Learned estimates of DFT results for materials that may not exist (not calculations):

At the ML-HSE06 hybrid DFT level, TbRhO3 in P42/nmc (remark: 4f levels left out) shows a predicted band gap of 2.38 eV.
At the ML-r2SCAN meta-GGA level, the (10-14) surface of MgHfZr4Sb6 in R-3m shows a surface energy of 0.81 J/m2.
At the ML-r²SCAN+rVV10 with HSE06 band edges level, monolayer WSi2N4 on TiS2 (remark: this method failed a lab check) shows an electron barrier of 2.38 eV.
According to ML-r²SCAN+rVV10 with HSE06 band edges, Ti2GaC(0001) [P6_3/mmc] deposited on LiF(100) [Fm-3m] (remark: this method failed a lab check) has an electron barrier of 4.51 eV.
According to ML-r2SCAN meta-GGA, (B,Lu)O_x-inserted amorphous SiO2/HfO2 (inserted cations: 50% B, 50% Lu) (remark: a learned potential made the glass; this method failed a lab check; the HfO2 is largely crystalline) has a threshold shift of -0.186 V.
According to ML-HSE06 hybrid DFT, a (010)-oriented monoclinic PuZnPO surface in P2_1/c (from the bulk band edges) has an ionization energy of 4.16 eV.
At the ML-r²SCAN+rVV10 with HSE06 band edges level, Bi(0001) on LaScO3(100) (orthorhombic perovskite structure) shows an electron barrier of 2.97 eV.
According to ML-r²SCAN+rVV10, orthorhombic LaAlAg in Pnma has a predicted band gap of 0.00 eV.
At the ML-r²SCAN+rVV10 level, amorphous Zn42Ca37Ge21 oxide (remark: a learned potential made the glass) shows a Young's modulus of 77 GPa.
According to ML-HSE06 hybrid DFT, Ba2CrWO6 in Fmm2 has a predicted band gap of 1.48 eV.
According to ML-r²SCAN+rVV10, a bilayer of AgSbS2Te6 (remark: this method failed a lab check) has a work of separation of 0.357 J/m².
According to ML-HSE06, on the structure from r²SCAN+U, SnSr3Mn4O12 in P-6m2 has an electronic permittivity of 5.10.
According to an ML model of the study of a defect (r²SCAN, against HSE06's band edges), Ga-site Fe in trigonal MgGa2C2 in P-3m1 (remark: further charges may be stable) has a defect's formation energy in mid-gap, under the growth that favours it of 1.26 eV.
According to ML-r2SCAN meta-GGA, a ReSi/AlN(10-10) stack has an interface energy of 2.41 J/m².
At the ML-r²SCAN with HSE06 band edges level, a Pu-on-Ag antisite in orthorhombic TlAgPuS3 in Cmcm (remark: further charges may be stable) shows a transition level above valence band (0/-1) of 1.17 eV.
At the ML-HSE06 hybrid DFT level, orthorhombic Na2ZnFeF7 in Imma shows a predicted band gap of 4.36 eV.
According to ML-r²SCAN+rVV10, BeAl2O4(101) [Pnma] deposited on GaAs(110) [F-43m] (remark: this method failed a lab check) has a work of separation of 0.89 J/m².
At the ML-r²SCAN, quasi-harmonic to first order level, tetragonal Pt6GaSb in P4/mmm shows a mean linear thermal expansion at 300 K by r2SCAN of 11.7 10⁻⁶/K.
At the ML-r2SCAN meta-GGA level, a-La0.53Si0.33Ta0.14O1.6N0.14 (remark: a learned potential made the glass) shows a formation energy of -3.23 eV/atom.
At the ML-HSE06 hybrid DFT level, rhombohedral Sn3TiO5 in R3m shows an electronic permittivity of 5.93.
According to ML-HSE06 + spin-orbit coupling, the GaSb/Al0.5625In0.4375Sb heterojunction on a (001) In0.3125Ga0.6875Sb substrate (remark: this method failed a lab check) has an electron barrier from the first layer into the second of 0.57 eV.
According to ML-r²SCAN with HSE06 band edges, Hg-site La in tetragonal Cu2HgGeS4 in I-42m (remark: further charges may be stable) has a transition level above valence band (+1/0) of 1.08 eV.
At the ML-HSE06 + spin-orbit coupling level, GaAs/In0.375Ga0.625As0.5625P0.4375 on In0.4375Ga0.5625As(001) (remark: this method failed a lab check) shows an electron barrier from the first layer into the second of 0.00 eV.
According to ML-r2SCAN meta-GGA, monoclinic Ba5SrPt3 in P2/m has a plasma energy in r2SCAN of 1.79 eV.
According to ML-HSE06 hybrid DFT, the (110) surface of AgBePS4 in Pna21 (from the bulk band edges) has an ionization energy of 6.82 eV.
At the ML-r²SCAN+rVV10 level, a (101)-oriented orthorhombic InSnTiAs surface in Pmn2_1 shows a surface energy of 0.90 J/m2.
At the ML-r²SCAN+rVV10 level, Na and Zn on each other's sites in NaZnAlS3 in Pmn21 (charge: 0) shows an energy to exchange two nearby atoms of 0.98 eV.
At the ML-r²SCAN with HSE06 band edges level, a HfIr3/In2AsP(001) stack (remark: this method failed a lab check) shows an electron barrier of 0.02 eV.
According to ML-r²SCAN with HSE06's shift, amorphous Hf45Ti35Nb20 oxide (remark: a learned potential made the glass; this method failed a lab check) has a predicted Tauc gap of 4.20 eV.
According to ML-r²SCAN+rVV10, Fd-3m TiW(110) [bcc (110)] on F-43m InP(110) (remark: this method failed a lab check) has a work of separation of 2.94 J/m².
At the ML-r²SCAN+D4 level, GaAl2SI5 in P-1 shows a shear modulus of 4.65 GPa.
At the ML-r2SCAN meta-GGA level, a-Mo62Cu25Zr13 (at.%) (remark: a learned potential made the glass) shows a density of 9.17 g/cm³.